Neural-network predictions for materials that may not exist (not calculations).

formula & space group & functional & result \\
\hline
BaSrAg8As2P2 & Cm & ML-r2SCAN & B/G 2.80 \\
Cd$_{6}$In$_{6}$Te$_{5}$Se$_{10}$ & C2, no. 5 & ML-r2SCAN+rVV10 & estimated direct band gap 1.08 eV \\
LaMnC$_{2}$ & Amm2, no. 38 & ML-r2SCAN & energy of the lowest non-ferromagnetic order relative to the ferromagnetic state -14 meV per magnetic atom \\
La$_{6}$Nb$_{6}$Si$_{4}$Ge$_{2}$C$_{3}$ & P3m1, no. 156 & ML-r2SCAN & elastic tensor component C$_{44}$ 55.0 GPa \\